Provenance: each value below was estimated by a machine-learned model emulating the named method, and none was calculated or measured. Some random noise has been added.

We consider a nitrogen–palladium defect pair (N_{O}–Pd_{Ti}) in rutile titania (P42/mnm, #136), for which the estimated hybrid DFT (HSE06) binding energy (positive if they attract) (between neutral defects) is 1.17 eV.
Turning to an overlayer of Rh(001) on ZnGa2O4(001) with Cl at a dose of 8.7e14 cm^-2 at the buried interface (remark: this method failed a lab check: a work of adhesion's change between two substrates), the estimated r²SCAN+rVV10 work of separation amounts to 0.68 J m-2.
Going by estimated DFT (r2SCAN), the solute segregation energy (energy with the dopant at its preferred interface site less that with it in the semiconductor) for substitutional N at the plane of contact between Ta0.9Nb0.1O2.5 and Si(100) (remark: an idealized interface; a learned potential made the glass) should be about -3.2 eV.
In the case of the B_i defect bound to the vacancy-dopant cluster Bi2V in Si (remark: all defects neutral), the interstitial-to-cluster binding energy from estimated hybrid DFT (HSE06) is 4.9 eV.
We consider Pd(111) on tetragonal zirconia-type HfO2(101) with S at 13.4 atoms per nm² between them (remark: this method failed a lab check: a work of adhesion's change between two substrates), for which the estimated r²SCAN+rVV10 relaxed work of adhesion is about 0.5 J m-2.
Estimated impurity-modified work of separation for the Ru(0001)/LiAlO2(100) boundary decorated with 12.5 atoms of Zr per square nanometre (remark: this method failed a lab check: a work of adhesion's change between two substrates) (estimated r²SCAN+rVV10): 1.6 J m-2.
For the relaxed interfacial work of separation for polar orthorhombic hafnia-type ZrO2(210) covered first with Mn at an areal density of 7.8 nm^-2 and then with TiAl(101) (remark: this method failed a lab check: a work of adhesion's change between two substrates), the estimated r²SCAN+rVV10 value is about 1.8 J m-2.
For a system consisting of Hf_{N}-Cl_{i} in Si2N2O (Cmc2_1, No. 36), the estimated hybrid DFT (HSE06) E_bind (isolated defects minus complex) for neutral pair from neutral constituents is about 2.6 eV.
Question: For a single Cr interstitial at the plane of contact between V3Si (A15) and Si(110) (remark: an idealized interface), what is the solute segregation energy (energy with the dopant at its preferred interface site less that with it in the semiconductor) in estimated DFT (r2SCAN)? Answer: -1.86 eV.
Here the work of adhesion (energy per area to part the interface into relaxed surfaces, leaving the impurity where the energy is lower) for ZnGa2O4(001) coated with Rh(001), with Al at a dose of 8.7e14 cm^-2 at the boundary (remark: this method failed a lab check: a work of adhesion's change between two substrates) is given by estimated r²SCAN+rVV10 as 2.6 J m-2.
